formula, symmetry, theory, n-type DOS effective mass [m0]
Na3ScV2O8, P-3m1, ML-r2SCAN meta-GGA, 3.0
LiGaTeS, "I2₁2₁2₁, #24", ML-r2SCAN meta-GGA, 0.55
thallium mercury zinc sulfide Tl₂Hg₂ZnS₄, "Pbcn, #60", ML-r2SCAN+rVV10, 0.48
calcium gallium tungsten oxide CaGa₂WO₆, "C2/c, #15", ML-r2SCAN meta-GGA, 6.3
radium zirconium titanium oxide Ra₃ZrTi₂O₉, "P-3m1, #164", ML-r2SCAN meta-GGA, 2.45
Na₂CdSbH, "P2₁/m, #11", ML-r2SCAN+rVV10, 0.72
Zr₁₀Se₉S₆O₅, "P3m1, #156", ML-r2SCAN+rVV10, 2.34
calcium magnesium manganese oxide CaMgMnO₄, "Pmc2₁, #26", ML-r2SCAN meta-GGA, 1.73
indium bismuth molybdenum oxide InBiMoO₆, "P4₂nm, #102", ML-r2SCAN+U, 3.0
ordered Cs₀.₇₅K₀.₂₅O₂, "I-42m, #121", ML-r2SCAN meta-GGA, 9.9
GeNiO₃, "R-3, #148", ML-r2SCAN+rVV10, 0.34
barium titanium antimonide Ba₄TiSb₄, "P4₂/nmc, #137", ML-r2SCAN+rVV10, 1.58